Compound  Symmetry  Functional  Estimated band gap [eV]
monoclinic Li2YScTe4  No. 10  ML-r2SCAN+rVV10  0.88
triclinic K5Sn2Se5  No. 2  ML-r2SCAN+rVV10  1.46
BaSr2F8  Cm  ML-DFT (r2SCAN)  1.53
cubic LiMnPtSb  No. 216  ML-DFT (r2SCAN)  0.00
hexagonal BaZr3PbC3  No. 194  ML-DFT (PBEsol)  0.00
triclinic Sc4TiTl2V2W9O27  No. 2  ML-r2SCAN+U  1.08
hexagonal MgCrZn4  No. 174  ML-DFT (r2SCAN)  0.00
orthorhombic Ca2CeZnS5  No. 36  ML-r2SCAN+rVV10  0.88
AuBiSe2  P3121  ML-DFT (r2SCAN)  0.91
trigonal Mg2Rh3Bi  No. 164  ML-DFT (r2SCAN)  0.00
CaLa2Sb2  P4/mbm  ML-DFT (r2SCAN)  0.00
Al2VPO8  P1  ML-DFT (r2SCAN)  3.10